Machine-learning estimates, not calculations

With ML-estimated r2SCAN+rVV10, we obtain for Fm-3m ErAs(100) on Pnma ZrPtGe(101) a work of separation (WoS) of 1.9 J/m^2.
With ML-estimated r2SCAN+rVV10, we obtain for Al₃Sc(111) bonded to ZnO(101̄0) (remark: this method failed a lab check: a work of adhesion's change between two substrates) an interfacial cleavage energy of 1.97 J/m^2.
With ML-estimated r2SCAN+rVV10, we obtain for the WP₂(111) (Cmc2₁)/Pt₂Si₃(0001) (P6₃/mmc) interface a work of separation (WoS) of 2.34 J/m^2.
With ML-estimated r2SCAN+rVV10, we obtain for the VIr₃(100) (Pm3̄m)/LaMg(100) (Pm3̄m) interface a work of separation (WoS) of 4.25 J/m^2.
With ML-estimated r2SCAN+rVV10, we obtain for the RuB₂(001) (Pmmn)/Mg₂PN₃(100) (Cmc2₁) interface (remark: this method failed a lab check: work of separation) a work of separation (WoS) of 1.77 J/m^2.
Calculations on Pm-3m NbIr3(110) on Pm-3m Ba3SnO(110) with ML-estimated r2SCAN+rVV10 yield a work of separation (WoS) of 2.12 J/m^2.
With ML-estimated r2SCAN+rVV10, we obtain for the MgPd(111) (Pm3̄m)/AuSn(101̄0) (P6₃/mmc) interface a work of separation (WoS) of 2.28 J/m^2.
With ML-estimated r2SCAN+rVV10, we obtain for the Sn(110) (I4₁/amd)/PtSn(101̄1) (P6₃/mmc) interface a work of separation (WoS) of 2.2 J/m^2.
With ML-estimated r2SCAN+rVV10, we obtain for the Th(111) (Fm3̄m)/CaSe(100) (Fm3̄m) interface (remark: this method failed a lab check: work of separation) a work of separation (WoS) of 0.76 J/m^2.
Calculations on P63/mmc Ti(0001) on P21/c Ba2TiO4(001) with ML-estimated r2SCAN+rVV10 (remark: this method failed a lab check: work of separation) yield a work of separation (WoS) of 1.5 J/m^2.
With ML-estimated r2SCAN+rVV10, we obtain for the CuAl₂(101) (I4/mcm)/Pd₂₀Te₇(011̄2) (R3̄) interface a work of separation (WoS) of 2.9 J/m^2.
Calculations on the CsAu(110) (Pm3̄m)/LuNiSb(110) (F4̄3m) interface with ML-estimated r2SCAN+rVV10 yield a work of separation (WoS) of 1.31 J/m^2.
Calculations on the Pt(111) (Fm3̄m)/PtAl(100) (P2₁3) interface with ML-estimated r2SCAN+rVV10 yield a work of separation (WoS) of 3.76 J/m^2.
Calculations on the TiSb₂(101) (I4/mcm)/Pd₇Se₂(101̄) (P2₁/c) interface with ML-estimated r2SCAN+rVV10 yield a work of separation (WoS) of 2.5 J/m^2.
Calculations on the TlInSe₂(110) (I4/mcm)/Ge(100) (Fd3̄m) interface with ML-estimated r2SCAN+rVV10 yield a work of separation (WoS) of 0.9 J/m^2.
With ML-estimated r2SCAN+rVV10, we obtain for the YFeO₃(110) (Pnma)/WS₂(0001) (P6₃/mmc) interface a work of separation (WoS) of 0.36 J/m^2.